Li$_{2}$MgO$_{2}$(100) slab (space group P4$_{1}$2$_{1}$2) by ML-r2SCAN → ionization energy 4.48 eV
Mg$_{2}$(O$_{2}$)F$_{2}$(001) slab (space group C2/m) by ML-r2SCAN+rVV10 → ionization energy 6.33 eV
Mg$_{2}$CdAg$_{3}$Br$_{9}$(001) slab (space group P2$_{1}$/m) by ML-r2SCAN+D4 → ionization energy 6.59 eV
Mg$_{17}$Cd$_{6}$Te$_{3}$S$_{20}$(10$\bar{1}$3) slab (space group P$\bar{6}$c2) by ML-r2SCAN+rVV10 → ionization energy 5.38 eV